amorphous Nb76Al19Si5 oxide by ML-r²SCAN+rVV10 (remark: a learned potential made the glass) => E-modulus 71 GPa
a-(P2O5)0.86(Y2O3)0.14 by ML-r²SCAN+rVV10 (remark: a learned potential made the glass) => E-modulus 55 GPa
amorphous Zr27Sb6Se67 by ML-r²SCAN+rVV10 (remark: a learned potential made the glass) => E-modulus 35.5 GPa
a-(Ta2O5)0.78(Y2O3)0.22 by ML-r²SCAN+rVV10 (remark: a learned potential made the glass) => E-modulus 95 GPa